monoclinic Pd5 Te6 (C2/m) was studied in ML-r2SCAN, where its product of bulk resistivity and mean free path (ρ_0λ) along the optimal axis equals 13.9 ×10⁻¹⁶ Ω m².

cubic Al3 F1 Li4 O12 Si3 (P-43n) was studied in ML-r2SCAN, where its phonon cutoff frequency equals 1096 cm⁻¹.

monoclinic Ir2 V5 (C2/m) was studied in ML-r2SCAN, where its magnetisation μ_0M equals 0.044 T.

CaMgAg3 (I-4m2) was studied in ML-r2SCAN, where its lowest-energy plasmon equals 7.6 eV.

Arsenic at the selenium position in monoclinic Se3 Zr1 (P2_1/m) (in the growth regime where the defect forms most readily) was studied in ML-r2SCAN+rVV10 with HSE06 band edges (remark: further charges may be stable), where its formation energy in the 0 charge state with the Fermi level at the valence band maximum equals 1.19 eV.

Within ML-r2SCAN+U shifted to the HSE06 gap, monoclinic Ba2 Cr1 Np1 O6 (C2/m) is found to have an ideal solar cell efficiency η (thickness L = 0.5 μm, direct absorption) of 2.2 %.

Within ML-r2SCAN+rVV10, Ba2CuAl3 (Fmmm) is found to have a spectral reflectance R(λ) at 450 nm of 37.0 %.

tetragonal Cu2 Pt1 Si1 (P4/mmm) was studied in ML-r2SCAN, where its elastic modulus c33 equals 244 GPa.

HfPt3 on 4H-SiC(0001) was studied in ML-r2SCAN with HSE06 band edges (remark: this method failed a lab check), where its p-type Schottky barrier height equals 1.45 eV.

tetragonal Ir4 Pt1 Sc1 Y2 (I-42m) was studied in ML-r2SCAN, where its bulk/shear modulus ratio equals 2.60.

orthorhombic Bi2 Cl1 I1 S2 (Pmm2) was studied in ML-r2SCAN+rVV10, where its splitting between the lowest and second-lowest conduction bands equals 0.31 eV.

triclinic As1 Cu2 S5 (P1) was studied in ML-r2SCAN+rVV10, where its logarithmic derivative of the magnetic moment with respect to volume equals 0.86.